Machine-learning estimates for possibly hypothetical materials (not simulated directly).

1. Pd9AlIn2 in P4/mmm: ML-r²SCAN plasma frequency 4.50 eV
2. MnGaCo13Ni16 in P-1: ML-r2SCAN, from the Fermi surface mean plasma frequency 5.46 eV
3. LaIrZn4 in Cmmm: ML-r²SCAN plasma frequency 4.31 eV
4. ordered In0.4Ga0.6SnAu6 in C2: ML-r²SCAN plasma frequency 4.21 eV